monoclinic ZnCu$_4$Ru in C2/m, no. 12 by ML-r²SCAN -> average interband contribution to Im(ε) in the 800–2500 nm range 42.3
tetragonal PdZr$_4$As in P4/mcc, no. 124 by ML-r²SCAN -> R(550 nm) 56.2 %
monoclinic In$_3$RbTe$_4$ in Cm, no. 8 by ML-r2SCAN+rVV10 -> energy of cohesion 2.92 eV/atom
orthorhombic AlCoPd$_8$La$_2$ in Cmmm, no. 65 by ML-r²SCAN -> magnetization 0.017 T